Within ML-r²SCAN, Ac2AgCsF8 (P21) is found to have a hole effective mass mp* of 18.9 m0.

Within ML-r²SCAN, PdSr4Ba11O16 (I4/mmm) is found to have a hole effective mass mp* of 2.16 m0.

Pd3CaO7 (R-3) was studied in ML-r²SCAN, where its hole effective mass mp* equals 5.6 m0.

Within ML-r2SCAN+rVV10, Cs3RbTe2 (P-4m2) is found to have a hole effective mass mp* of 3.08 m0.

Within ML-r2SCAN+rVV10, Y2ScVSiS7 (Ima2) is found to have a hole effective mass mp* of 4.2 m0.

Within ML-r²SCAN, Ga6SnO10F2 (Cm) is found to have a hole effective mass mp* of 5.1 m0.

Within ML-r2SCAN+U, V2MgRb3F9 (P-3m1) is found to have a hole effective mass mp* of 35 m0.

Rh4Fe3Ga2S2O20 (R3) was studied in ML-r2SCAN+U, where its hole effective mass mp* equals 10.0 m0.